Estimates, from a fitted model

compound | ML-estimated thermal conductivity κ [W/m·K]
Ga₀.₇Al₀.₃P 29.7
Gd₄Ho₂Si₆O₂₁ 2.50
Cs₃Bi₂Br₃I₆ 0.201
HfSiS₄ 2.72
Cd₀.₉₁Mn₀.₀₉Te (F-43m) 2.08
Li4Tl2Zn2Ge2Se9 0.74
K₉Te₆Sb 0.65
YAgS₂ 1.17
Rb₀.₂Tl₀.₈Br 0.380
CaLa2BeO5 2.26
RbAg₉Te₅ 0.204
CdTiP₂ 6.8
MgSnSb₂ 4.02
Li₆Bi₅IO₁₃ 1.04
As₂PdSe₆ 3.26
Pr₂CoNiO₆ 2.96